Properties predicted by machine learning for materials that may not exist:

compound; theory; remark; result
amorphous Sb12Se88; ML-r²SCAN+D3; a learned potential made the glass; estimated gap without tail states 1.31 eV
amorphous Al0.33Ti0.26Si0.22Sc0.19O1.74; ML-DFT-r2SCAN; a learned potential made the glass; estimated gap with tail states 3.23 eV